| crystal | symmetry | case | functional | remark | result |
|---|---|---|---|---|---|
| amorphous Si48Fe43Al9 oxide | - | - | ML-r2SCAN+rVV10 | a learned potential made the glass | density (d) 3.17 g/cm³ |
| Ir3Pd | Pm-3m | - | ML-DFT (r2SCAN) | - | shear modulus 163 GPa |
| amorphous SiO2/HfO2 interface modified by an oxide layer of 50 at.% Pr and 50 at.% Pm on a cation basis | - | - | ML-DFT (r2SCAN) | a learned potential made the glass; this method failed a lab check; the HfO2 is largely crystalline | ΔVt -0.596 V |
| Ba3Si4Zn4 | Immm | (132) surface | ML-DFT (r2SCAN) | - | surface formation energy 0.75 J/m^2 |
| Cs4F10Mn3 | I4/mmm | - | ML-r2SCAN+U | - | effective mass (holes) 35 mₑ |
| VCoSi on ZnO(10-10) | - | - | ML-DFT (r2SCAN) | - | interfacial energy σ 1.83 J/m^2 |
| CaZr2SnO6 | P21/c | - | ML-r2SCAN, without spin-orbit coupling, over all directions | - | conduction-band effective mass 1.33 mₑ |
| VN(100) contact to 1L-HfSe2 | - | - | ML-r2SCAN+rVV10 with HSE06 band edges | this method failed a lab check | Schottky barrier to the conduction band 0.20 eV |
| O3Ti3Zr | P2_1/m | (10-1) surface | ML-DFT (r2SCAN) | - | E_vac − EF 3.22 eV |
| CdInPSe | R3m | As on the Se site (As(Se)) | ML-r2SCAN+rVV10 with HSE06 band edges | further charges may be stable | acceptor ionization energy (0/-1) 0.26 eV |
| RbAcS2 | R-3m | - | ML-r2SCAN+rVV10 | without LO-TO splitting | highest phonon wavenumber at q = 0 (without LO–TO splitting) 240 cm-1 |
| AuNb2Sr | P4_2/mmc | - | ML-DFT (r2SCAN) | - | shear modulus 38.2 GPa |
| amorphous Hf82Sr18 oxide | - | - | ML-r2SCAN with HSE06's shift | a learned potential made the glass; this method failed a lab check | predicted Tauc gap 5.54 eV |
| Pt5Si3 | Pbam | - | ML-DFT (r2SCAN) | - | shear modulus 48.0 GPa |
| interface of HgxMg1−xS (x = 0.125) with In0.375Al0.25Ga0.375As0.25P0.75, (001) orientation, at the in-plane lattice constant of Si0.6875Ge0.3125 | - | - | ML-HSE06 with spin–orbit coupling | this method failed a lab check | CBO (In0.375Al0.25Ga0.375As0.25P0.75 relative to Hg0.125Mg0.875S) 0.27 eV |
| Ge0.33Si0.28Te0.09Se0.3 glass | - | - | ML-r2SCAN with HSE06's shift | a learned potential made the glass; this method failed a lab check | predicted Tauc gap 0.94 eV |